Estimates for ideal, clean interfaces

Formula; Functional; Remark; Interface separation energy [J m⁻²]
AuZn(110) (Pm-3m)/InSe(0001) (P6_3/mmc); ML-estimated r²SCAN+rVV10; this method failed a lab check: work of separation; 0.4
TiAlN2(001) (P4/mmm) [rock salt (100)]/HgCdTe2(001) (P-4m2) [zincblende (100)]; ML-estimated r²SCAN+rVV10; this method failed a lab check: work of separation; 1.1
CaTi2O4(001) (Cmcm)/YB2(10-11) (P6/mmm); ML-estimated r²SCAN+rVV10; -; 1.7
BaSe(100) (Fm-3m)/Ca3PN(100) (Pm-3m); ML-estimated r²SCAN+rVV10; -; 0.8
WSi2(110) (I4/mmm)/Ti2AlC(0001) (P6_3/mmc); ML-estimated r²SCAN+rVV10; -; 4.9
Ti2AlN(0001) (P6_3/mmc)/Nb5N6(0001) (P6_3/mcm); ML-estimated r²SCAN+rVV10; -; 2.3
C2/m BiSe2(100) on Pnnm In4Se3(010); ML-estimated r²SCAN+rVV10; -; 0.4
MnAs(10-10) (P6_3/mmc)/SiS2(100) (Ibam); ML-estimated r²SCAN+rVV10; this method failed a lab check: work of separation; 0.2
NbN(100) (Fm-3m)/Ni2In3(0001) (P-3m1); ML-estimated r²SCAN+rVV10; -; 1.4
Pm-3m ZrRh3(110) on P63/mmc ZrNi3(10-10); ML-estimated r²SCAN+rVV10; -; 4.4
Ag(111) (Fm-3m)/HoRh(111) (Pm-3m); ML-estimated r²SCAN+rVV10; -; 2.5